Neither calculated nor measured, every value below is a machine-learned model's estimate of what the named method would find. Some random noise has been added.

Evaluating the relaxed work of separation (cost per unit area of detaching the film, with the impurity on the more favourable face) for W(110) bonded to orthorhombic perovskite-structured YAlO3(010) with 7.3e14 atoms/cm² of P in between (remark: not checked against measurements) with surrogate DFT (r2SCAN) gives 0.8 J m⁻².
The surrogate DFT (r2SCAN) data give the relaxed separation energy per unit area for the interface between Bi(0001) and fluorite-structured NiSi2(110) containing 8.2 atoms of Ti per square nanometre (remark: not checked against measurements) as 1.48 J m⁻².
In surrogate DFT (r2SCAN), the work of adhesion (energy per area to part the interface into relaxed surfaces, leaving the impurity where the energy is lower) associated with the K(110)/rock salt-structured MgO(110) stack with 7.1e14 H atoms per square centimetre between the layers (remark: not checked against measurements) is about 1.3 J m⁻².
The value we adopt for the surrogate r2SCAN+rVV10 relaxed work of separation (cost per unit area of detaching the film, with the impurity on the more favourable face) of Sb(0001) in contact with fluorite-structured CoSi2(111) across an interface containing Zr at 6.4 atoms per nm² (remark: this method has passed no lab check, and failed one on pairs that react) is 2.42 J m⁻².
Surrogate r2SCAN+rVV10 | the Pd(111)-on-Pt-terminated delafossite-structured PtCoO2(0001) interface carrying Cr at an areal density of 4.2 nm^-2 (remark: this method has passed no lab check, and failed one on pairs that react) | separation energy per unit area (after relaxation, impurity kept on the side that minimizes the energy) | 4.4 J m⁻²
If surrogate DFT (r2SCAN) is used for an interface holding 1.1e15 B atoms per square centimetre between Ru(0001) and rutile-structured SnO2(110) (remark: not checked against measurements), the resulting work of separation (relaxed, with the impurity staying on whichever surface gives the lower energy) is 2.1 J m⁻².
Note on the Ag(001)/rock salt-structured VC(001) interface after the addition of O impurities at 2.6e14 cm⁻² (remark: not checked against measurements): relaxed work of separation (impurity left on the energetically preferred surface) with surrogate DFT (r2SCAN) is 0.5 J m⁻².
The short answer is that the surrogate r2SCAN+rVV10 relaxed work of separation for fluorite-structured CaF2(111) covered first with an amount of C equivalent to 3/4 ML and then with Ag(001) (remark: this method failed a lab check: a work of adhesion's change between two substrates) is 0.6 J m⁻².
Surrogate DFT (r2SCAN) predicts the work of separation for an overlayer of Cu(111) on rock salt-structured CaO(001) with Cl at a dose of 1.3e15 cm^-2 at the buried interface (remark: not checked against measurements) to be about 0.2 J m⁻².
Within the surrogate r2SCAN+rVV10 approximation, the relaxed separation energy per unit area for Pd(001) bonded to delafossite-structured PdCoO2(01-12) with 10.2 Zr atoms per square nanometre in between (remark: this method has passed no lab check, and failed one on pairs that react) takes the value 3.3 J m⁻².
Question: For the Co(0001)/ZrO2(101) (tetragonal zirconia type) junction incorporating B impurities at 8.8e14 cm⁻² (remark: this method failed a lab check: a work of adhesion's change between two substrates), what is the relaxed work of separation (cost per unit area of detaching the film, with the impurity on the more favourable face) in surrogate r2SCAN+rVV10? Answer: about 1.82 J m⁻².
Our surrogate DFT (r2SCAN) estimate of the interfacial work of separation for Pd(001)/tugarinovite-structured MoO2(100) with O at a dose of 3.7e14 cm^-2 between film and substrate (remark: not checked against measurements) is 0.92 J m⁻².
For a film of Rh(111) on TiO2(101) (rutile type) with 0.80 ML of F at the interface (remark: not checked against measurements), the surrogate DFT (r2SCAN) work of adhesion (energy per area to part the interface into relaxed surfaces, leaving the impurity where the energy is lower) is 0.7 J m⁻².
For the interface between Ag(001) and wurtzite-structured ZnO(10-10) containing F at a dose of 3.0e14 cm^-2 (remark: not checked against measurements), the work of separation expected from surrogate DFT (r2SCAN) is 0.8 J m⁻².
The surrogate DFT (r2SCAN) impurity-modified work of separation for a film of Mg(0001) on anti-rutile-structured Ti2N(111) with a sheet density of 5.5e14 C atoms per cm² at the interface (remark: not checked against measurements) is 2.0 J m⁻².
The interfacial work of separation (both surfaces relaxed, impurity retained by the one that binds it more strongly) obtained with surrogate DFT (r2SCAN) for the Nb(110)/anti-rutile-structured Ti2N(111) interface after the addition of F at 3/4 monolayer coverage (remark: not checked against measurements) is about 0.4 J m⁻².
Using surrogate DFT (r2SCAN), we find that the relaxed work of adhesion for the Pd(111)-on-wurtzite-structured ZnO(10-10) interface carrying Zr impurities at 3.0e14 cm⁻² (remark: not checked against measurements) is about 2.8 J m⁻².
